Machine-learning estimates for materials that may not exist (not simulated directly)

When OsCu3CaF18 (space group #6) is calculated with ML-r2SCAN and HSE06, the ion-clamped dielectric constant is 2.8.
When W2RuCe3Ba2O14 (space group #8) is calculated with ML-DFT-r2SCAN, the ion-clamped dielectric constant is 6.8.
We ran ML-r2SCAN and HSE06 on Bi2YbO4I (space group #123) and found that its ion-clamped dielectric constant is 5.5.
We ran ML-DFT-r2SCAN on RuSr2H6 (space group #225) and found that its ion-clamped dielectric constant is 4.0.
We ran ML-DFT-r2SCAN on Zn3Tl8Ti3As2O22 (space group #2) and found that its ion-clamped dielectric constant is 5.3.
We ran ML-r2SCANh on YGdRb2O4 (space group #9) and found that its ion-clamped dielectric constant is 3.4.
When BeCaO2 (space group #122) is calculated with ML-DFT-r2SCAN, the ion-clamped dielectric constant (r²SCAN) is 3.3.
We ran ML-DFT-r2SCAN on MgSrO2 (space group #141) and found that its ion-clamped dielectric constant is 3.4.
When AlHg2AgS4 (space group #121) is calculated with ML-DFT-HSE06, the ion-clamped dielectric constant is 6.3.
When Sr3EuIrO6 (space group C2/c) is calculated with ML-DFT-HSE06, the ion-clamped dielectric constant is 4.5.
When SrMg6Zn3SO13 (space group P213) is calculated with ML-DFT-r2SCAN, the ion-clamped dielectric constant (r²SCAN) is 3.2.
We ran ML-DFT-HSE06 on TaNaRb2O4 (space group #13) and found that its ion-clamped dielectric constant is 2.9.
We ran ML-DFT-r2SCAN on Sr3TeO6 (space group P321) and found that its ion-clamped dielectric constant (r²SCAN) is 3.2.
We ran ML-DFT-HSE06 on InCrO5Tc (space group #15) and found that its ion-clamped dielectric constant is 6.8.
When C5H8HgNO4 (space group #1) is calculated with ML-DFT-HSE06, the ion-clamped dielectric constant is 2.8.
We ran ML-DFT-r2SCAN on Ca2YbCd2Sb2Se2 (space group R-3m) and found that its ion-clamped dielectric constant (r²SCAN) is 10.
We ran ML-DFT-r2SCAN on ordered Mg0.75Hg0.25S (space group #115) and found that its ion-clamped dielectric constant is 4.6.
We ran ML-DFT-r2SCAN on AlFeLa2O6 (space group #148) and found that its ion-clamped dielectric constant is 5.1.
When Mo2Ta8Lu7O34 (space group #156) is calculated with ML-r2SCAN+U and HSE06, the ion-clamped dielectric constant is 4.6.
When C4H8CoN2O6 (space group #15) is calculated with ML-r2SCAN+U+rVV10 and HSE06, the ion-clamped dielectric constant is 2.5.
When Rb3W2I9 (space group P63/mmc) is calculated with ML-r2SCAN+U+rVV10 and HSE06, the ion-clamped dielectric constant is 4.2.
When Mg4AlFeTe6 (space group P21) is calculated with ML-DFT-r2SCAN, the ion-clamped dielectric constant (r²SCAN) is 6.1.
When Cd3TeO5 (space group #14) is calculated with ML-DFT-r2SCAN, the ion-clamped dielectric constant (r²SCAN) is 5.0.
We ran ML-DFT-r2SCAN on Ru3Ca2O8 (space group #12) and found that its ion-clamped dielectric constant (r²SCAN) is 6.9.
When Cd2AgBS4 (space group #31) is calculated with ML-r2SCANh, the ion-clamped dielectric constant is 5.6.
When Nb2PS10 (space group P21212) is calculated with ML-DFT-HSE06, the ion-clamped dielectric constant is 4.9.
When Al2Bi2K2O7 (space group #164) is calculated with ML-DFT-HSE06, the ion-clamped dielectric constant is 3.0.
We ran ML-DFT-HSE06 on TiNaLiO3 (space group #161) and found that its ion-clamped dielectric constant is 3.8.
When BeOsKH7 (space group #5) is calculated with ML-DFT-r2SCAN, the ion-clamped dielectric constant is 3.2.
When PdBi2O5 (space group #69) is calculated with ML-DFT-HSE06, the ion-clamped dielectric constant is 7.6.
We ran ML-r2SCAN and HSE06 on BiSr5P2F (space group #140) and found that its ion-clamped dielectric constant is 7.5.
We ran ML-DFT-r2SCAN on Al2Na3SbTe2Br2 (space group #119) and found that its ion-clamped dielectric constant (r²SCAN) is 5.2.